Learned estimates of DFT results (not first-principles results)

We ran ML-r²SCAN with HSE06's shift on glassy silicon zirconium oxynitride (Si0.91Zr0.09O1.742N0.172) (remark: a learned potential made the glass; this method failed a lab check) and found that its predicted band gap energy by the Tauc method is 5.33 eV.
We ran ML-r²SCAN+rVV10 with HSE06 band edges on an Al (100) contact on BeF2 (10-10) (remark: this method failed a lab check) and found that its n-type barrier height is 3.11 eV.
We ran ML-r²SCAN+rVV10 on the (001) surface of SrAg2Bi2 in P4/nmm and found that its E_surf is 0.65 J/m2.
When NiAl(110) on YOF(0001) (rhombohedral oxyfluoride structure) is calculated with ML-r²SCAN+rVV10 (remark: this method failed a lab check), the ideal work of separation (W_sep) is 0.42 J/m2.
We ran ML-DFT-r2SCAN on Ba3Pt2Zn in Pnma, No. 62 and found that its compression modulus is 31.5 GPa.
We ran ML-r²SCAN with HSE06 band edges on a Li_Ca center in Ca2ScVO6 in P2_1/c, No. 14 (in the growth that favours it most) (remark: further charges may be stable) and found that its ΔHf (EF = E_VBM + Eg/2) is 1.27 eV.
When Ba2Ag2SeS2 in C2/m, No. 12 is calculated with ML-r²SCAN+rVV10, the me* is 0.32 m0.
We ran ML-r²SCAN+rVV10 with HSE06 band edges on an In (001) contact on Bi12SiO20 (100) (remark: this method failed a lab check) and found that its n-type barrier height is 0.69 eV.